compound; symmetry; system; theory; surface energy γ [J m⁻²]
Nb2MnRh9; P4/mmm; (110) surface; ML-r²SCAN; 2.58